ML estimates (not simulated directly)

- Cr₄SnO₈ (001) [C2/m, No. 12], from the bulk band edges: ML-hybrid DFT (HSE06) ionization energy 6.36 eV
- GaAl5O9 [P-3], at 300 K: ML-DFT (r2SCAN) isotopically pure lattice thermal conductivity 17.2 W/(m K)
- AlAs₁₋ₓSbₓ (x = 0.4375)/InP₁₋ₓSbₓ (x = 0.25) heterostructure, pseudomorphic on In₀.₇₅Al₀.₂₅As(110): ML-HSE06 with spin–orbit coupling (remark: this method failed a lab check) electron barrier from the first layer into the second -0.72 eV
- Cs2SrB3CN2 [P1]: ML-r2SCAN+rVV10 estimated band gap 0.00 eV
- monazite-type LaPO₄ (001) with an Ir (001) overlayer: ML-r2SCAN+rVV10 with HSE06 band edges electron barrier 3.94 eV
- Sc₃InSe₆ [Cmc2₁, No. 36]: ML-DFT (r2SCAN) electronic permittivity by r2SCAN 8.9
- K2SnO3 [Cmcm]: ML-hybrid DFT (HSE06) electronic permittivity 2.87
- Al₀.₂₅Ga₀.₇₅As₀.₅₆₂₅Sb₀.₄₃₇₅/GaAs₁₋ₓSbₓ (x = 0.4375) heterostructure, pseudomorphic on InP(001): ML-HSE06 with spin–orbit coupling (remark: this method failed a lab check) hole barrier from the first layer into the second -0.12 eV
- Co7NiB16 [C2/m], Co and Ni on each other's sites, charge: 0: ML-DFT (r2SCAN) energy to exchange two nearby atoms -0.10 eV
- K₃CeAc₂S₆ (11-2) [C2/m, No. 12]: ML-r2SCAN+rVV10 surface energy 0.55 J/m2
- Ti₆PtZn (211) [Pm-3, No. 200]: ML-DFT (r2SCAN) work function 3.75 eV
- aluminum-lutetium metallic glass (79 at.% Al and 21 at.% Lu, mass density 2.356 g cm⁻³): ML-r2SCAN+rVV10 (remark: a learned potential made the glass) Young's modulus 101 GPa
- amorphous Si64Mg36 oxide: an ML model of a learned potential density 2.45 g/cm³
- FeScTeO₆ [P4₂nm, No. 102], neutral missing Sc atom (v(Sc)), in the scandium-rich limit: ML-r2SCAN+U defect formation energy 14.11 eV
- Zr15MnSi16 [Cm]: ML-DFT (LDA) shear modulus 96 GPa
- Na3AgO4 [C2/m]: ML-HSE06 with spin–orbit coupling hole mass 4.1 m_e
- AuTc gate on amorphous ZrO₂: ML-DFT (r2SCAN) (remark: a learned potential made the glass; this method failed a lab check) effective work function 4.52 eV
- β-(InₓGa₁₋ₓ)₂O₃ (x = 0.25)/β-Al₁.₅In₀.₂₅Ga₀.₂₅O₃ heterostructure, pseudomorphic on β-Al₀.₂₅Ga₁.₇₅O₃(010): an ML model of a dielectric-dependent hybrid with spin–orbit coupling (remark: this method failed a lab check) hole barrier from the first layer into the second 0.25 eV
- GaAs₁₋ₓSbₓ (x = 0.9375)/AlSb heterostructure, pseudomorphic on GaAs₀.₁₂₅Sb₀.₈₇₅(001): ML-HSE06 with spin–orbit coupling (remark: this method failed a lab check) electron barrier from the first layer into the second 0.38 eV
- P-6m2 MoC(10-10) on P-1 HfZrO4(001) [baddeleyite (001)]: ML-r2SCAN+rVV10 with HSE06 band edges (remark: this method failed a lab check) electron barrier 1.84 eV
- Na₁₂Fe₃Sn(HPO₄)₄(PO₄)₄ [P-1, No. 2]: ML-r2SCAN+U shear modulus 33.9 GPa
- R-3m As(0001) on C2/c MgGeO3(110): ML-r2SCAN+rVV10 with HSE06 band edges (remark: this method failed a lab check) electron barrier 0.88 eV
- InₓGa₁₋ₓAs (x = 0.3125)/InₓGa₁₋ₓP (x = 0.375) heterostructure, pseudomorphic on GaAs(001): ML-HSE06 with spin–orbit coupling (remark: this method failed a lab check) hole barrier from the first layer into the second 0.57 eV
- YRh₂Ga₃ [Cmcm, No. 63]: ML-DFT (r2SCAN) energy of formation -0.78 eV/atom